Estimates, from a fitted model

For each compound: ML-estimated transverse sound speed [km s⁻¹]; ML-estimated linear thermal expansion coefficient [ppm/K]; ML-estimated room-temperature thermal conductivity [W/(m K)]; ML-estimated bulk modulus [GPa]; ML-estimated Debye θ [K]
SnB7, 5.4 5.7 30.0 147 729
Mo2S, 2.83 9.8 11.5 163 347
Cu2Ga0.04Ge0.96Se3, 2.03 9.5 1.61 48.6 242
ScNiPb, 2.34 14.0 15.5 101 275
C0.97Os0.05Ti0.95, 5.9 7.9 33.9 248 863
RbDyCdTe3, 1.51 21.5 0.76 21.1 144
NRb3, 1.17 39.9 1.26 10.1 103
Ir3SF18, 1.37 23.9 1.37 19.1 183
Ba3CeO5, 2.48 11.2 1.61 79 301
Ba0.92Ni4Sb7.21Sn4.79, 2.42 13.5 14.6 83 265
AlMo2C, 3.95 8.3 27.5 209 510
Sr3Cr2Si3WO15, 3.44 8.3 2.19 113 485
PF3, 1.34 35.9 1.72 5.1 160